We used a machine-learned model to estimate what the named method would give for every value below; these are not calculations or measurements. Some random noise has been added.

If you need the trapping energy (energy released when the neutral cluster binds one more neutral interstitial) for the defect in diamond cubic Si (Fd$\bar{3}$m, #227) made by adding Al at an interstitial site to a complex of one vacancy and three Sn on adjoining lattice sites, ML-estimated HSE06 hybrid DFT gives about 3.1 eV.
For the Mn interstitial complexed with the Ni interstitial in α-quartz GeO$_2$ (P3$_1$21), the ML-estimated HSE06 hybrid DFT complex binding energy (isolated defects minus complex) for neutral defects is 1.2 eV.
Note that the ML-estimated HSE06 hybrid DFT binding energy Eb (positive = bound) for neutral pair from neutral constituents for the V_Be-Ag_i associate in wurtzite BeO (#186) is 11.41 eV.
Method: ML-estimated r²SCAN+rVV10; property: relaxed interfacial work of separation; structure: the CoAl(110)/rutile-structured TiO2(101) boundary decorated with a sheet density of 8.0e14 O atoms per cm² (remark: this method failed a lab check: a work of adhesion's change between two substrates); value: about 1.5 J/m2.
ML-estimated r2SCAN meta-GGA dopant segregation energy (best interface site relative to the semiconductor interior, negative if the interface is preferred) for Sn on a host lattice site at the interface of Er3Si5 on Si(110) (remark: an idealized interface): -0.3 eV.
In this work, the defect-pair binding energy for monolayer MoTe2 containing the Sb_Te substitutional defect and one Cr atom in place of a host Te atom as nearest neighbours (remark: all defects neutral) at the ML-estimated HSE06 hybrid DFT level is 1.0 eV.
If ML-estimated r2SCAN meta-GGA is used for an extra Zn atom between lattice sites at the plane of contact between Sr (fcc) and Si(111) (remark: an idealized interface), the resulting interfacial segregation energy (energy at the preferred interface site, taking the semiconductor interior as zero) is -2.5 eV.
In ML-estimated r2SCAN meta-GGA, the segregation energy (minimum dopant energy over interface sites minus its energy within the semiconductor) associated with an interface between WGe2 and Si(111) containing the Mg_Si substitutional defect (remark: an idealized interface) is -3.00 eV.
[ML-estimated r2SCAN meta-GGA] The relaxed work of separation (impurity left on the energetically preferred surface) for the Ti(0001)/TiB(210) boundary decorated with a sheet density of 1.2e15 C atoms per cm² (remark: not checked against measurements) is 3.49 J/m2.
Next is Fe(110) on NiGe(011) with F at a coverage of 0.21 ML trapped beneath the film (remark: this method has passed no lab check, and failed one on pairs that react), where ML-estimated r²SCAN+rVV10 puts the film-substrate work of separation (including relaxation, with the impurity remaining on the surface where it is more stable) at 2.0 J/m2.
Here the association energy (neutral pair from neutral constituents, positive if bound) for a pair made of beryllium replacing silicon and indium replacing silicon (Be_Si–In_Si) in β-Si3N4 is given by ML-estimated HSE06 hybrid DFT as about 0.96 eV.
The ML-estimated r2SCAN meta-GGA number for the film-substrate work of separation (including relaxation, with the impurity remaining on the surface where it is more stable) of an overlayer of Pt(111) on corundum-structured Al2O3(0001) with 8.9 N atoms per square nanometre at the buried interface (remark: not checked against measurements) is 0.1 J/m2.
Note that the ML-estimated r2SCAN meta-GGA segregation energy (minimum dopant energy over interface sites minus its energy within the semiconductor) for interstitial C at the interface of LaIr2 on Ge(100) (remark: an idealized interface) is -4.1 eV.
The ML-estimated HSE06 hybrid DFT number for the pair binding energy for neutral pair from neutral constituents (positive if bound) of the Co_Ti-Znᵢ associate in rutile (titanium(IV) oxide) is 3.41 eV.
The predicted relaxed work of separation (impurity left on the energetically preferred surface) for the Pd(001)-on-Sr-terminated SrSnO3(010) interface carrying 4.6 atoms of F per square nanometre (remark: this method failed a lab check: a work of adhesion's change between two substrates), using ML-estimated r²SCAN+rVV10, is 1.4 J/m2.
ML-estimated r2SCAN meta-GGA predicts the interfacial dopant segregation energy for substitutional Bi placed at the NiSi2 (fluorite type)-on-Si(110) interface (remark: an idealized interface) to be -0.6 eV.
